Calculated results with some random noise added

Formula, Case, Functional, Remark, Complex binding energy with E_F at the host's own trapped hole's level [eV]
monoclinic HfO2, 1NN complex of the V_Hf defect with Sn substituting for Hf, approximate HSE06, the host may rearrange around Sn_Hf–v_Hf(0); Sn_Hf–v_Hf can rearrange into a lower defect; v_Hf(+1) can rearrange into a lower defect; the host may rearrange around v_Hf(+1); a lower state of v_Hf(+1) may be missing, -1.49